These calculated values have been blurred a little, so none is exact

{"formula": "HfO2", "sg": "Pca21", "case": "vacancy of O next to interstitial H", "xc": "approximate HSE06 hybrid DFT", "remark": "the atom fills the vacancy", "E_c − ε(+/3+) [eV]": 4.07}
{"formula": "α-Al₂O₃", "case": "C_Al-Va_O", "xc": "approximate HSE06 hybrid DFT", "remark": "a lower state of C_Al–v_O(+4) may be missing; C_Al–v_O(+4) may not be converged; C_Al–v_O(+3) may not be converged; C_Al–v_O can rearrange into a lower defect", "E_c − ε(3+/4+) [eV]": 7.25}